MnIrSe(100) surface in F-43m by ML-r2SCAN -> E_vac − E_F 4.60 eV
amorphous SiO2/HfO2 stack with an oxide layer whose cations are 50% lanthanum and 50% titanium by ML-r2SCAN (remark: a learned potential made the glass; this method failed a lab check; the HfO2 is largely crystalline) -> V_th shift -0.355 V
Pn-3m Ag2O(110)/Fd-3m Si(110) heterojunction, fit 3 by ML-r²SCAN+rVV10 with HSE06 band edges -> valence band discontinuity ΔE_v (positive if higher in Ag2O) -0.58 eV
Zn4GaSbSe8 in P-4 by ML-r²SCAN+rVV10 -> bulk modulus 44.8 GPa
Na2GeP2 in Ibam, (101) surface, from the bulk band edges by ML-r²SCAN+rVV10 -> VBM depth below vacuum 3.91 eV
BaCaTi2Al2O9 in Pmn2_1 by ML-r2SCAN -> effective mass (holes) 2.55 m_0
Sr3La3Sn6Sb8As4Au6 in P6_3/mmc, neutral V_La, at the La-rich extreme by ML-r2SCAN -> formation enthalpy 5.38 eV
Cs8HgIn10 in P4/nnc, temperature: 300 by ML-r²SCAN+rVV10 -> r2SCAN-BTE orientationally averaged lattice thermal conductivity at 300 K in the isotopically pure limit 0.245 W m⁻¹ K⁻¹